Machine-learning estimates for possibly hypothetical materials (not calculations):

an ML model of a dielectric-dependent hybrid + SOC gives YInO3/KSb0.5Nb0.5O3, strained to NdScO3 (001) (remark: this method failed a lab check) a conduction-band offset (KNb0.5Sb0.5O3 minus YInO3) of -0.85 eV.
an ML model of the study of a defect (r2SCAN, against HSE06's band edges) predicts that a Bi_Ti center in ordered Ba0.25Sr0.75TiO3 in No. 107 (remark: further charges may be stable) has a mid-gap defect formation energy in the most favourable chemical-potential limit of 1.06 eV.
ML-r2SCAN predicts that Zr3Zn6Cu17Ni7Rh3 in No. 47 has an estimated E_gap of 0.00 eV.
ML-r2SCAN+D3 predicts that amorphous Sb13As8Hf13Se66 (remark: a learned potential made the glass) has an estimated Eg excluding tail states of 1.59 eV.
ML-r2SCAN+rVV10 predicts that RbF (100) [Fm-3m] on BeTe (110) [F-43m] (remark: this method failed a lab check) has an interface separation energy of 0.14 J m⁻².
ML-r2SCAN+rVV10 with HSE06 band edges gives a film of Ti3Al (0001) [P63/mmc] on GaPO4 (10-10) [P3121], fit 2 (remark: this method failed a lab check) a ΦBn of 0.55 eV.
ML-r2SCAN+rVV10 gives Ca4SbNO in No. 107 (remark: without LO-TO splitting) a highest Γ-point phonon frequency of 450 cm-1.
ML-DD-RSH-CAM gives a Mg_Al center in ordered In0.75Al0.25Sb in No. 215 (remark: further charges may be stable) a charge-state transition level (0/-1) referenced to the VBM of 0.01 eV.
ML-r2SCAN+rVV10 predicts that 2L-TaCl2 (remark: this method failed a lab check) has a separation work of 0.241 J m⁻².
ML-LAK gives KSr2Ga2P3 (potassium strontium gallium phosphide) in No. 15 a formation energy per atom of -0.86 eV atom⁻¹.
ML-r2SCAN+rVV10 gives Mg4ZnGa2Cu2H6 in No. 156 a modulus of rigidity of 38.4 GPa.
ML-HSE06 + SOC gives In0.0625Al0.125Ga0.8125As0.75P0.25/Zn0.3125Cd0.6875S0.4375Se0.5625, strained to InP (001) (remark: this method failed a lab check) a conduction-band offset (Zn0.3125Cd0.6875S0.4375Se0.5625 minus In0.0625Al0.125Ga0.8125As0.75P0.25) of -0.27 eV.
ML-r2SCAN gives a (610)-oriented surface of ordered MnGe1.5Si0.5 in No. 51 a work function φ of 4.49 eV.
ML-r2SCAN predicts that a single Ti ↔ Rh site swap in TiNiRhGa intermetallic in No. 216 (charge: 0) has an antisite pair formation energy (nearby sites) of 1.59 eV.
ML-r2SCAN gives Sr2NdTaO6 (strontium neodymium tantalum oxide) in No. 14 (remark: without LO-TO splitting) a highest Γ-point phonon frequency of 785 cm-1.
ML-r2SCAN gives a (010)-oriented surface of CaAg2GeS4 in No. 23 an ionization potential (IP) of 5.57 eV.
ML-r2SCAN predicts that a TaRu contact to Ga2AsSb (001) has a γ_int of 0.48 J m⁻².
ML-r2SCAN with HSE06 band edges predicts that a HfSi contact to H-terminated diamond (110) (remark: this method failed a lab check) has a ΦBn of 4.82 eV.
ML-r2SCAN with HSE06 band edges gives Dy on O's site in Tl2Ce4O11 in P-1 (in the growth that favours it most) (remark: further charges may be stable) a formation energy (EF = Eg/2) of 3.84 eV.
ML-r2SCAN predicts that Ca7Al13 intermetallic in No. 164 has a ħω_p of 3.27 eV.
ML-r2SCAN with HSE06 band edges gives a V_Se center in BaSiTeSe2 in No. 62 (remark: further charges may be stable) a charge-state transition level (0/-1) referenced to the VBM of 1.92 eV.
ML-r2SCANh gives CuBTeS in I4/mmm a static relative permittivity of 10.3.
ML-HSE06 predicts that CaLaZrTaO4N2 in No. 4 has an electronic contribution to the dielectric constant of 5.48.
ML-r2SCAN predicts that ZnNbF6 (zinc niobium fluoride) in No. 156 has an estimated E_gap of 0.76 eV.
ML-r2SCAN with HSE06 band edges gives K on Ca's site in LiCa2ReN4 in P21/m (in the growth that favours it most) (remark: further charges may be stable) a formation energy (EF = Eg/2) of 1.36 eV.
ML-r2SCAN gives YPdAg2 intermetallic in No. 59 a bulk modulus of 100 GPa.
ML-HSE06 + SOC gives Ge0.875Si0.125/In0.375Al0.25Ga0.375As0.25P0.75, strained to Si0.5Ge0.5 (001) (remark: this method failed a lab check) a conduction-band offset (In0.375Al0.25Ga0.375As0.25P0.75 minus Si0.125Ge0.875) of 0.13 eV.
ML-HSE06 predicts that Ag3BiF8 in P2 has an estimated E_gap of 0.41 eV.
ML-r2SCAN predicts that Y3Ge2Ga9 in No. 8 has a modulus of rigidity of 36.9 GPa.
ML-r2SCAN and r2SCAN+rVV10 predicts that Ba2Na2Te2Se9 in No. 61 has an electronic contribution to the dielectric constant of 7.65.
ML-r2SCAN predicts that CaInF5 in C2/c has a static relative permittivity of 6.6.
ML-r2SCAN+rVV10 gives Pt (111) [Fm-3m] on CuAl2 (211) [I4/mcm] (remark: this method failed a lab check) an interface separation energy of 4.79 J m⁻².